Output of a DFT surrogate for known or invented materials (not simulated directly)

formula; symmetry; theory; result
Ac5Co2Te2; Pmma; ML-r2SCAN+rVV10; DOS at EF with SOC 0.553 per eV per atom
V2Pd2C; R-3m; ML-r²SCAN; interband contribution to ε2 at 3 eV 16.4
LaBiPtP; Imm2; ML-r²SCAN; DOS at EF with SOC 0.369 per eV per atom
RhSbTe; P213; ML-r2SCAN+rVV10 and r2SCAN; electron–LO-phonon coupling constant αe 0.236